Q: What does ML-r²SCAN+D3 give for Ge<sub>0.39</sub>Sb<sub>0.18</sub>Se<sub>0.43</sub> glass (remark: a learned potential made the glass)?
A: The estimated band gap excluding tail states is 1.22 eV.

Q: What does ML-r²SCAN give for Al<sub>0.8</sub>Si<sub>0.16</sub>Y<sub>0.04</sub>O<sub>1.58</sub> glass (remark: a learned potential made the glass)?
A: The estimated band gap including tail states is 4.28 eV.

Task: estimate the ML-r²SCAN result for amorphous Y39Al34Si27 oxide (remark: a learned potential made the glass).
Answer: estimated band gap including tail states 4.49 eV

Q: What does ML-HSE06 give for ScSiO<sub>x</sub>N<sub>y</sub> glass (Sc:Si = 57:43, O:N = 65:35) (remark: a learned potential made the glass)?
A: The estimated band gap including tail states is 4.07 eV.

Q: What does ML-HSE06 give for Ge<sub>0.28</sub>Sb<sub>0.06</sub>Te<sub>0.47</sub>Se<sub>0.19</sub> glass (remark: a learned potential made the glass)?
A: The estimated band gap excluding tail states is 1.42 eV.

Q: What does ML-r²SCAN give for SiSrAlO<sub>x</sub>N<sub>y</sub> glass (Si:Sr:Al = 62:26:12, O:N = 67:33) (remark: a learned potential made the glass)?
A: The estimated band gap including tail states is 3.38 eV.

Task: estimate the ML-r²SCAN+D3 result for Si<sub>0.1</sub>As<sub>0.26</sub>Te<sub>0.31</sub>Se<sub>0.33</sub> glass (remark: a learned potential made the glass).
Answer: estimated band gap excluding tail states 1.39 eV

Q: What does ML-r²SCAN give for Si<sub>0.37</sub>Ta<sub>0.28</sub>Mg<sub>0.2</sub>Al<sub>0.15</sub>O<sub>1.865</sub> glass (remark: a learned potential made the glass)?
A: The estimated band gap including tail states is 3.93 eV.